Surrogate-model predictions

ML-r2SCAN+rVV10 predicts that Pm-3m MgPd(110) on P21212 Pd7Se4(010) has a work of separation of 2.3 J/m².
ML-r2SCAN+rVV10 gives InP(110) deposited on LiTa3O8(110) a work of separation of 0.4 J/m².
ML-r2SCAN+rVV10 gives MnIr(112) deposited on VRh3(100) a work of separation of 4.7 J/m².
ML-r2SCAN+rVV10 predicts that B13C2(01-12) deposited on Ni3Sn4(100) has a work of separation of 3.6 J/m².
ML-r2SCAN+rVV10 predicts that NaLuS2(0001) deposited on KErS2(0001) has a work of separation of 1.3 J/m².
ML-r2SCAN+rVV10 gives TaC(100) deposited on HfSe3(101) (remark: this method failed a lab check: work of separation) a work of separation of 1 J/m².
ML-r2SCAN+rVV10 predicts that TaB(001) deposited on Cu2SnS3(010) (remark: this method failed a lab check: work of separation) has a work of separation of 2.7 J/m².
ML-r2SCAN+rVV10 gives GdInO3(10-10) deposited on LiF(100) a work of separation of 0.9 J/m².
ML-r2SCAN+rVV10 predicts that F-43m AlP(111)A on R-3m NaHoS2(0001) has a work of separation of 0.8 J/m².
ML-r2SCAN+rVV10 gives Re(0001) deposited on BeTe(100) (remark: this method failed a lab check: work of separation) a work of separation of 1.9 J/m².
ML-r2SCAN+rVV10 gives V3B2(110) deposited on BiOBr(001) (remark: this method failed a lab check: work of separation) a work of separation of 0.9 J/m².
ML-r2SCAN+rVV10 gives PaN(111) deposited on Ag2F(01-11) a work of separation of 3.6 J/m².
ML-r2SCAN+rVV10 gives MnIr(110) deposited on Nd(0001) a work of separation of 3.2 J/m².
ML-r2SCAN+rVV10 predicts that a Pt(001) coating on B-terminated rhombohedral MoB2-type MoB2(0001) (remark: this method has passed no lab check, and failed one on pairs that react) has a work of separation of 4.6 J/m².
ML-r2SCAN+rVV10 gives In(101) deposited on MgPd(110) a work of separation of 1.8 J/m².
ML-r2SCAN+rVV10 predicts that CaF2(111) deposited on SrTiO3(100) has a work of separation of 0.6 J/m².